| Compound | Space group | Case | Functional | Remark | Result |
|---|---|---|---|---|---|
| NiPd2Co3(1 1 2) surface | P4/mmm, #123 | - | ML-DFT-r2SCAN | - | workfunction 4.7 eV |
| Mg3AlB6O | R3m, #160 | - | ML-DFT-r2SCAN | - | G-modulus 133 GPa |
| a-SiAlLaOxNy (Si:Al:La = 38:37:25, O:N = 88:12) | - | - | ML-DFT-r2SCAN | a learned potential made the glass | E_form -3.0 eV atom⁻¹ |
| Mn3Co10Si6Ge5 | P212121, #19 | - | ML-DFT-r2SCAN | - | bulk resistivity at room temperature 78 μΩ cm |
| KGe2V3O9 | P63/mmc | at 300 K | ML-r2SCAN+U | - | k_L (no isotope scattering) 4 W/m-K |
| AgSn2Bi3(10-17) surface | R3m, #160 | - | ML-r2SCAN+D4 | - | specific surface energy 0.4 J/m2 |
| two-layer AgIBr | - | - | ML-r2SCAN+rVV10 | this method failed a lab check | work of adhesion 0.25 J/m2 |
| InGe3N3 | P21/c | - | ML-DFT-r2SCAN | - | bulk resistivity at room temperature 40 μΩ cm |
| ZnMgSnO4 | Imma, #74 | - | ML-r2SCAN+U and PBEsol+U | - | low-frequency dielectric constant 10 |
| Tl/AlGaN2(0001) | - | - | ML-r2SCAN with HSE06 band edges | this method failed a lab check | electron injection barrier 1.2 eV |
| CaBi2Te4 | R-3m | - | ML-r2SCAN and r2SCAN+rVV10 | - | low-frequency dielectric constant 36 |
| PbClF(001)/monoclinic Al2O3(100) heterointerface | - | - | ML-r2SCAN+rVV10 with HSE06 band edges | - | E_v(PbClF) - E_v(Al2O3) -0.5 eV |